formula	symmetry	case	functional	remark	result
Si2TeS3	C2	-	ML-r2SCAN	-	estimated bandgap energy 2.38 eV
amorphous HfO2 covered by AuNi, with 7 interfacial O atoms per nm²	-	-	ML-r2SCAN	a learned potential made the glass; this method failed a lab check	eWF 5.88 eV
Mg3Sc6Sb2S15	C2/m, No. 12	at T = 300 K	ML-r2SCAN	-	isotopically pure lattice thermal conductivity 2.41 W m⁻¹ K⁻¹
PbSe	Fm-3m, No. 225	H(i) defect, at the allowed chemical potentials that minimize its formation energy	ML-r2SCAN+rVV10 with HSE06 band edges	further charges may be stable	formation energy for E_F in the middle of the band gap 1.72 eV
Sr3AuZn3	C2/m, No. 12	-	ML-r2SCAN	-	plasma frequency 3.03 eV
Np3As4	I-43d, No. 220	-	ML-r2SCAN	-	shear modulus G 50 GPa
Sc4MnP5	I4/mmm, No. 139	-	ML-r2SCAN	-	shear modulus G 66 GPa
Pd(001)/WC-ended W2C(110) (ζ-Fe2N structure) stack	-	-	ML-r2SCAN+rVV10	this method failed a lab check	interfacial work of separation 4.37 J m⁻²
In0.0625Ga0.9375N/Al0.25Ga0.75N on Al0.1875Ga0.8125N(10−10)	-	-	ML-HSE06 + SOC	this method failed a lab check	conduction band offset (second layer relative to the first layer) 0.41 eV
Cu3GeO4	C2/m, No. 12	-	ML-r2SCAN+U and HSE06	-	static dielectric constant ε_0 10.1
MgTiO3	R-3, No. 148	Rh(Mg) defect	ML-DD-RSH-CAM	further charges may be stable	transition level ε(+/0) measured from the VBM 4.31 eV
Mg3CdS4	Cmmm, No. 65	-	ML-r2SCAN+rVV10	-	shear modulus G 52 GPa
amorphous Sr54B31Si15 oxide	-	-	ML-r2SCAN	a learned potential made the glass	total dielectric constant (electronic + ionic) 9.7
C6H18F4GeP2	P-1, No. 2	(0 0 1)-oriented surface, from the bulk band edges	ML-HSE06	-	VBM depth below vacuum 6.45 eV
RbNaTa2O6	R3m	-	ML-DD-RSH-CAM with spin-orbit coupling	-	estimated bandgap energy 4.88 eV
Hf4Ru5Zn	P4/mmm, No. 123	-	ML-r2SCAN	-	shear modulus G 102 GPa